1. triclinic Rb(O2)F2 in P-1: ML-r²SCAN+rVV10 estimated VBM–CBM gap 1.08 eV
2. orthorhombic Li2Mg2(SO4)3 in Pbcn, carbon substitutional on oxygen: ML-r²SCAN with HSE06 band edges (remark: further charges may be stable) (−/0) defect level above the top of the valence band 4.83 eV
3. tetragonal Sr5In4Sn in P4/mmm: ML-r2SCAN formation energy -0.56 eV/atom
4. Al0.9375Ga0.0625As0.5625P0.4375–In0.1875Ga0.8125As0.875Sb0.125 heterointerface on InAs(001): ML-HSE06 with spin–orbit coupling (remark: this method failed a lab check) band offset CBM(In0.1875Ga0.8125As0.875Sb0.125) − CBM(Al0.9375Ga0.0625As0.5625P0.4375) -0.42 eV
5. triclinic HfMg6CdTe3S6 in P1, cadmium vacancy defect, under the most favorable growth conditions for the defect: ML-r²SCAN+rVV10 with HSE06 band edges (remark: further charges may be stable) defect formation energy at mid-gap 1.76 eV
6. orthorhombic Hf(SeO4)2 in Pnma: ML-r2SCAN formation energy -1.44 eV/atom
7. tetragonal Na8Be5Hg15O24 in P-4m2: ML-r2SCAN hole eff. mass 2.67 mₑ
8. cubic Ru in Fm-3m, isolated Ga solute atom: ML-r2SCAN impurity solution energy relative to its pure element -0.33 eV
9. Mg2CdZn2S5 in Cmc21, Cd migration by the vacancy mechanism, charge: 1, path: the easiest: ML-HSE06 on a learned potential's paths barrier height for migration 0.98 eV
10. orthorhombic Na2SiAs2 in Ibam: ML-r2SCAN static dielectric constant κ 13.0
11. Au3Sr on amorphous Al2O3 with 7 O/nm² between them: ML-r2SCAN (remark: a learned potential made the glass) work of adhesion Wad for rigid separation 2.52 J m⁻²
12. F-43m ZnS(100)/P-3m1 SrMg2Sb2(10-11) heterojunction: ML-r²SCAN+rVV10 with HSE06 band edges band offset VBM(ZnS) − VBM(SrMg2Sb2) -1.60 eV
13. hexagonal PB2 in P6/mmm: ML-r²SCAN, quasi-harmonic to first order average linear CTE at 300 K (r2SCAN) 5.3 ×10⁻⁶ K⁻¹
14. (11-26) rhombohedral Y3Zr3TaN8 surface in R-3m: ML-r2SCAN work function φ 2.19 eV
15. (010) orthorhombic NaGaCO4 surface in Pna21: ML-r2SCAN surface energy σ 0.68 J m⁻²
16. monoclinic Mg5CdS6 in C2/m, indium substitutional on cadmium: ML-HSE06 (remark: further charges may be stable) (0/+) defect level above the top of the valence band 2.54 eV
17. orthorhombic GeS2 in Fdd2, cobalt substitutional on germanium: ML-r²SCAN+rVV10 with HSE06 band edges (remark: further charges may be stable) (−/0) defect level above the top of the valence band 1.46 eV
18. crystalline Pd3Hf/Al2O3, with 2 interfacial O atoms per nm²: ML-r2SCAN (remark: a learned potential made the glass) work of adhesion Wad for rigid separation 2.99 J m⁻²
19. Co4InO8 in F-43m: ML-r2SCAN formation energy -1.21 eV/atom
20. cubic Zr7Sn in Fm-3m: ML-r2SCAN estimated VBM–CBM gap 0.00 eV
21. tetragonal MnLaAlTe4 in I-4, at a temperature of 300 K: ML-r²SCAN+rVV10 lattice thermal conductivity without isotope scattering 1.09 W/(m·K)
22. (10-12) trigonal RbKNbF6 surface in P-31c: ML-r2SCAN ionization potential 3.35 eV
23. P-43m Cu3TaS4(110)/F-43m InP(110) heterojunction: ML-r²SCAN+rVV10 with HSE06 band edges band offset VBM(Cu3TaS4) − VBM(InP) -0.23 eV
24. In0.625Al0.375As–Al0.0625Ga0.9375Sb heterointerface on GaAs(001): ML-HSE06 with spin–orbit coupling (remark: this method failed a lab check) band offset VBM(In0.625Al0.375As) − VBM(Al0.0625Ga0.9375Sb) -1.09 eV
25. trigonal BaCrFeAg4F12 in P-3: ML-r²SCAN+U modulus of rigidity 18.4 GPa
26. P21/m MoTe2(001) on top of P63/mmc K3Sb(10-10), lattice match 2: ML-r²SCAN+rVV10 with HSE06 band edges (remark: this method failed a lab check) φBn 0.54 eV
27. rhombohedral Sr3MgZn8 in R3m, neutral magnesium vacancy defect, in the magnesium-rich limit: ML-r2SCAN E_f 0.71 eV
28. GaSb/In0.125Al0.875P0.625Sb0.375 on InAs(110): ML-HSE06 with spin–orbit coupling (remark: this method failed a lab check) band offset VBM(GaSb) − VBM(In0.125Al0.875P0.625Sb0.375) 0.64 eV
29. Ti(0001)/YAlO3(100) stack: ML-r²SCAN+rVV10 with HSE06 band edges φBn 2.42 eV
30. (Nb2O5)0.346(Ta2O5)0.28(Al2O3)0.243(TiO2)0.131 glass: ML-r2SCAN (remark: a learned potential made the glass) static dielectric constant 16.5
31. Si88N12 glass (2.321 g/cm3): ML-r²SCAN+rVV10 (remark: a learned potential made the glass) formation energy 0.06 eV/atom
32. In0.25Al0.75P/AlP0.625Sb0.375 on InP(001): ML-HSE06 with spin–orbit coupling (remark: this method failed a lab check) band offset VBM(In0.25Al0.75P) − VBM(AlP0.625Sb0.375) -0.48 eV